Estimated by a model fitted to DFT

Pd2B(010) [Pnnm]/TaBO4(110) [I4_1/amd] interface / surrogate r2SCAN+rVV10 (remark: this method failed a lab check: work of separation) / work of separation: 0.92 J m⁻²
HfSe2(0001) [P-3m1]/BiO2(111) [C2/c] interface / surrogate r2SCAN+rVV10 / work of separation: 0.58 J m⁻²
TaS2(0001) [P6_3/mmc]/GaF3(0001) [R-3c] interface / surrogate r2SCAN+rVV10 (remark: this method failed a lab check: work of separation) / work of separation: 0.16 J m⁻²
Nb5N6(0001) [P6_3/mcm]/Pd13Te3(111) [Fd-3m] interface / surrogate r2SCAN+rVV10 / work of separation: 2.99 J m⁻²
CdF2(110) [Fm-3m]/GeSe(001) [Pnma] interface / surrogate r2SCAN+rVV10 / work of separation: 0.41 J m⁻²
LaS(100) [Fm-3m]/LaAsTe(100) [Pnma] interface / surrogate r2SCAN+rVV10 (remark: this method failed a lab check: work of separation) / work of separation: 1.14 J m⁻²
Ti3O(10-10) [P-31c]/Ti6O(10-10) [P-31c] interface / surrogate r2SCAN+rVV10 / work of separation: 4.95 J m⁻²
LaRh2(111) [Fd-3m]/V3S(101) [I-42m] interface / surrogate r2SCAN+rVV10 / work of separation: 2.86 J m⁻²
Ti3Al(0001) [P6_3/mmc]/Ge2ON2(110) [Cmc2_1] interface / surrogate r2SCAN+rVV10 (remark: this method failed a lab check: work of separation) / work of separation: 3.16 J m⁻²
I4/mcm Zr2Ni(211) on Fm-3m SrF2(111) / surrogate r2SCAN+rVV10 (remark: this method failed a lab check: work of separation) / work of separation: 1.04 J m⁻²
Ru2Si(010) [Pnma]/Si2N2O(100) [Cmc2_1] interface / surrogate r2SCAN+rVV10 (remark: this method failed a lab check: work of separation) / work of separation: 2.52 J m⁻²
Mg4Ta2O9(0001) [P-3c1]/ZnTe(111)A [F-43m] interface / surrogate r2SCAN+rVV10 / work of separation: 0.62 J m⁻²